| formula | theory | remark | estimated band gap Eg including band-tail states [eV] |
|---|---|---|---|
| amorphous (SiO2)0.795(Y2O3)0.181(La2O3)0.024 | ML-r2SCAN | a learned potential made the glass | 4.7 |